Machine-learning estimates, not calculations

[ML-estimated hybrid DFT (HSE06)] alpha-Al2O3, Nb(Al)–Y(Al) center: E_b (energy released on pairing) for (Nb(Al)-Y(Al))^2- from Nb(Al)^2- + Y(Al)^0 = 0.77 eV
[surrogate hybrid DFT (HSE06)] diamond cubic Si, Be(Si)–Pd(Si) center: E_b (energy released on pairing) for (Be(Si)-Pd(Si))^0 from Be(Si)^2- + Pd(Si)^2+ = 1.95 eV
[ML-estimated hybrid DFT (HSE06)] HfO2 (space group No. 29), Li(Hf)–Vac(Hf) center: E_b (energy released on pairing) for neutral pair from neutral constituents = 1.51 eV
[ML-estimated hybrid DFT (HSE06)] 2H-MoS2, K(Mo)–Zr(Mo) center: E_b (energy released on pairing) for (K(Mo)-Zr(Mo))^2- from K(Mo)^0 + Zr(Mo)^2- = 0.59 eV
[ML-hybrid DFT (HSE06)] α-GaN, Co(i)–Ga(i) center: E_b (energy released on pairing) for neutral pair from neutral constituents = 0.67 eV
[surrogate hybrid DFT (HSE06)] hexagonal La2O3, Al(La)–Ga(La) center: E_b (energy released on pairing) for E_F at the CBM = -0.21 eV
[surrogate hybrid DFT (HSE06)] zinc blende GaP, Ga(P)–Ta(Ga) center: E_b (energy released on pairing) for (Ga(P)-Ta(Ga))^0 from Ga(P)^1- + Ta(Ga)^1+ = 1.81 eV
[estimated hybrid DFT (HSE06)] 2H-WS2 (space group P63/mmc), Al on W's site next to interstitial Be: E_b (energy released on pairing) for (Al(W)-Be(i))^1- from Al(W)^2- + Be(i)^1+ = 2.73 eV
[surrogate hybrid DFT (HSE06)] monoclinic ZrO2, Sr(Zr)–Zn(Zr) center: E_b (energy released on pairing) for (Sr(Zr)-Zn(Zr))^0 from Sr(Zr)^0 + Zn(Zr)^0 = 1.42 eV
[ML-hybrid DFT (HSE06)] wurtzite AlN (space group P63mc), Mn on Al's site next to a vacancy of N: E_b (energy released on pairing) for (Mn(Al)-Vac(N))^1+ from Mn(Al)^0 + Vac(N)^1+ = 0.96 eV
[ML-estimated hybrid DFT (HSE06)] ZB InP, As(In)–Sn(In) center: E_b (energy released on pairing) for (As(In)-Sn(In))^3+ from As(In)^2+ + Sn(In)^1+ = -0.55 eV
[ML-hybrid DFT (HSE06)] beta-Si3N4 (space group P63/m), P on N's site next to Zr on Si's site: E_b (energy released on pairing) for (P(N)-Zr(Si))^1+ from P(N)^1+ + Zr(Si)^0 = 0.25 eV